Machine-learning estimates, not calculations

Calculations on C occupying one O site and Na at an interstitial site on neighbouring sites in Cu2O [Pn-3m] with ML-estimated HSE06 (remark: shallow levels aren't counted) yield a thermodynamic charge transition level (0/-1) from the valence band of 1.17 eV.